Surrogate-model predictions for materials that may not exist

When interstitial H in TeSe3 (space group P3121) is calculated with an ML model of the study of a defect (r²SCAN+rVV10, against HSE06's band edges) (remark: further charges may be stable), the E_form (mid-gap Fermi level, growth conditions favoring the defect) is 1.50 eV. When AgZn on GaN(0001̄) is calculated with ML-DFT (r2SCAN), the interfacial energy is 1.24 J m⁻². When the (112) surface of Lu2Mg4Ga12Sn3Ir2 (space group P-4m2) is calculated with ML-DFT (r2SCAN), the γ_surf is 0.89 J m⁻². We ran ML-DFT (r2SCAN) on YPd3 on GaAs(001) and found that its interfacial energy is 0.28 J m⁻². We ran ML-r²SCAN+U on Mn2Sn(PO4)3 (space group R-3c) and found that its Drude plasma energy ħΩ_p is 0.88 eV. We ran ML-DFT (r2SCAN) on Ni3Ti on amorphous SiO2 (remark: a learned potential made the glass; this method failed a lab check) and found that its EWF is 4.19 eV. When the Ca₂RuN₂(3 1 2̄) surface (space group C2/m, #12) is calculated with ML-DFT (r2SCAN), the work function Φ is 2.91 eV. When Ga–Ge–Se glass (5 at.% Ga, 30 at.% Ge and 65 at.% Se) is calculated with ML-r²SCAN+rVV10 (remark: a learned potential made the glass), the mass density ρm is 4.25 g/cm^3. When the interface of β-Al₀.₅In₀.₂₅Ga₁.₂₅O₃ with β-Al₁.₅In₀.₂₅Ga₀.₂₅O₃, coherently strained to (001)-oriented β-AlIn₀.₂₅Ga₀.₇₅O₃ is calculated with an ML model of a dielectric-dependent hybrid + spin-orbit coupling (remark: this method failed a lab check), the ΔEv (β-Al₀.₅In₀.₂₅Ga₁.₂₅O₃ relative to β-Al₁.₅In₀.₂₅Ga₀.₂₅O₃) is 0.37 eV. We ran ML-r²SCAN+rVV10 on Fr₈Na₄Ag₃Br₁₅ (space group Cc, #9) and found that its effective hole mass is 6.3 m0. When a neutral Al vacancy in Al(OH)Se (space group P21/m) (Al-rich) is calculated with ML-DFT (r2SCAN), the defect formation energy is 6.18 eV. When Se-site Pd (Pd_{Se}) in SrZn₁₅SeS₁₅ (space group Pmn2₁, #31) is calculated with an ML model of the study of a defect (r²SCAN+rVV10, against HSE06's band edges) (remark: further charges may be stable), the E_form (mid-gap Fermi level, growth conditions favoring the defect) is 1.70 eV. We ran ML-DFT (r2SCAN) on P solute in Al at 400 K and found that its grain boundary segregation free energy is -0.63 eV. When Ge on the As site (Ge_{As}) in BaGaSn₄Ge₄As₁₁ (space group P1̄, #2) is calculated with ML-DD-RSH-CAM (remark: further charges may be stable), the trap level Et − Ev (0/-) is 0.01 eV. When Ca₂PbZnCl₈ (space group P2/m, #10) is calculated with ML-r²SCAN+rVV10, the formation energy from the elements is -2.07 eV/atom. When Lu₃SnC (space group Pm3̄m, #221) is calculated with ML-r²SCAN, quasi-harmonic to first order, the mean linear thermal expansion coefficient at 300 K from r2SCAN is 8.6 ppm/°C. When the C₉H₁₈N₂O₂(1 1̄ 0) surface (space group P1̄, #2) is calculated with ML-DFT (r2SCAN), the ionization potential is 5.30 eV. We ran an ML model of the study of a defect (r²SCAN, against HSE06's band edges) on a native Al interstitial (Alᵢ) in RbAlSe₂ (space group Fddd, #70) (remark: further charges may be stable) and found that its E_form (mid-gap Fermi level, growth conditions favoring the defect) is 2.40 eV. When the K₃AuSb₄(1 0 0) surface (space group Pmmn, #59) (from the bulk band edges) is calculated with ML-DFT (r2SCAN), the ionization potential is 3.70 eV. When the (10-14) surface of CaGe2 (space group R-3m) is calculated with ML-RPBE, the DFT-RPBE adsorption energy E_ads of H is -0.23 eV. We ran ML-DFT (r2SCAN) on the BaAl₂S₄(0 0 1) surface (space group Fddd, #70) and found that its γ_surf is 0.49 J m⁻². When GeTiO₃F (space group C2/m, #12) is calculated with ML-DFT (r2SCAN), the static dielectric constant κ is 16.3. We ran ML-r²SCAN with HSE06 band edges on RhSn₂ on InAlAs₂(001) (remark: this method failed a lab check) and found that its n-type Schottky barrier height is 0.61 eV. When Sm2O2(O2) (space group P-3m1) is calculated with ML-hybrid DFT (HSE06) (remark: 4f levels left out), the predicted band-gap energy is 4.68 eV.